To the reader: each result here is what a machine-learned model estimates the named functional would give, not a calculation or measurement. Some random noise has been added.

For the pair binding energy (isolated defects minus complex) for neutral defects of As on O's site next to Ga on In's site in bixbyite In2O3 (Ia-3), ML-predicted HSE06 yields 0.67 eV.
As for a complex of phosphorus at the oxygen position and chromium at the hafnium position in o-HfO2 (Pca2_1, No. 29), the binding energy (positive if they attract) (between neutral defects) with ML-predicted HSE06 comes out at about 2.2 eV.
For an Y-for-Si substitution complexed with a N self-interstitial in sinoite (Si2N2O), the complex binding energy for neutral pair from neutral constituents (positive means attraction) at the ML-predicted HSE06 level of theory is 1.81 eV.
Using ML-predicted HSE06, we find that the binding energy (positive if they attract) (between neutral defects) for the Ge_La-Zn_La complex in hexagonal lanthanum(III) oxide is 3.5 eV.
The predicted E$_{bind}$ (isolated defects minus complex) for neutral defects for the aluminum-ruthenium pair (AlIn–RuIn) in indium phosphide, using ML-predicted HSE06, is -0.48 eV.
ML-predicted HSE06 puts the binding energy for neutral pair from neutral constituents (isolated defects minus complex) for the N-Sn pair (Nᵢ–Sn(La)) in rhombohedral perovskite LaAlO₃ at about 3.5 eV.
Modelling the Hf-Mn pair ($\mathrm{Hf_{i}}$–$\mathrm{Mn_{i}}$) in CuAu-type In$_{0.5}$Ga$_{0.5}$As (ordered arrangement of the alloy atoms) with ML-predicted HSE06, one finds that the binding energy (positive if bound) for neutral defects is about 1.78 eV.
